# Approximate values from a learned model

NdYAl2P2Se11 [#16] / ML-r2SCAN+rVV10 and r2SCAN / polaron binding energy E_pol (electron): 44 meV
Sc4Ir3 [#3] / ML-r2SCAN+rVV10 / largest atomic magnetic moment: 0.127 Bohr magnetons
La3TaTe3Se2 [#109] / ML-r²SCAN / interband contribution to ε_2 at 5 eV: 9.6
Sc5SnS4 [Immm] / ML-HSE / predicted band gap with SOC: 0.00 eV